- Ta2Nb3V2C5 (space group Pnma), (010) face: an ML model of the study of adsorption in HSE06 (starting from r2SCAN's structures) DFT-HSE06 adsorption energy of atomic hydrogen -0.85 eV
- amorphous SiO2/HfO2 with an oxide layer of 75% Mg and 25% Li: ML-r²SCAN (remark: a learned potential made the glass; this method failed a lab check; the HfO2 is largely crystalline) threshold voltage shift -0.532 V